Rough figures, taken from calculations and perturbed at random.

Applied to the F$_\text{O}$–Mg$_\text{Si}$ center in quartz (SiO$_{2}$) (No. 154), approximate r2SCAN gives the lowest total energy found for defects 3.53 Å apart minus that of the nearest pair in the -1 charge state as about 2.11 eV.
For the Pt$_\text{Si}$–H$_\text{i}$ center in Si, we find the approximate r2SCAN binding energy E$_{b}$ (positive = bound) for (Pt$_\text{Si}$-H$_\text{i}$) (q = +1) from Pt$_\text{Si}$ (q = 0) + H$_\text{i}$ (q = +1) to be 0.79 eV.
Within approximate r2SCAN, the relative energy (P site in the 2nd atomic layer of In$_{0.5}$Al$_{0.5}$P vs. main interface site) for the O-on-P substitutional defect at the interface of In$_{0.5}$Al$_{0.5}$P on (001)-oriented In$_{0.5}$Ga$_{0.5}$P (1.55×10¹⁴ cm⁻²) comes to 0.00 eV.
Approximate HSE06 | F on O's site next to Zr on Ga's site in β-Ga2O3 (C2/m) | binding energy E$_{b}$ (positive = bound) for (F$_\text{O}$-Zr$_\text{Ga}$) (q = +2) from F$_\text{O}$ (q = +1) + Zr$_\text{Ga}$ (q = +1) | -0.65 eV
The approximate HSE06 prediction for the E$_{mig}$ for 3D diffusion of Li migration by the interstitial mechanism in CdTe (F-43m, zinc-blende, charge +1) is about 0.6 eV.
The approximate r²SCAN+rVV10 with HSE06 band edges result for the barrier height for electrons going from the bottom layer to the top layer of 1L-cadmium bromide/1L-In2Se3-tet is about 0.0 eV.
Within approximate HSE06, the E$_{CBM}$ - E(0/2−) for Ga on Zr's site next to Ga on Zr's site in monoclinic ZrO2 (P21/c) comes to 3.7 eV.
The short answer is that the approximate r²SCAN (VASP, unrelaxed, k points: 4, spin orbit: False) electron Schottky barrier shift Δφ$_{Bn}$ for Sn_Ge at the a-Ni$_{0.50}$(Si,Ge)0.50/Si$_{0.5}$Ge$_{0.5}$ contact (plane 2, site 4, 2 Ge + 2 Si neighbours, sample 2) is -0.04 eV.
Method: approximate HSE06; property: metastable E(3+/2+) - E$_{VBM}$; structure: the C$_\text{O}$–Ca$_\text{Zr}$ center in monoclinic ZrO$_{2}$ (No. 14) (remark: the host may rearrange around C_O–Ca_Zr(+2)); value: 2.09 eV.
